Estimates for ideal, clean interfaces

P63/mmc Zr(10-11) on P63/mmc Hf(10-11); ML-r²SCAN+rVV10; work of separation: 4.08 J/m2
Ta$_2$Si (101) covered by PrCd (100); ML-r²SCAN+rVV10; work of separation: 2.81 J/m2
Ag (110) covered by DyH$_2$ (111); ML-r²SCAN+rVV10; work of separation: 1.7 J/m2
Mo$_3$Ga (110) covered by Nb (110); ML-r²SCAN+rVV10; work of separation: 4.81 J/m2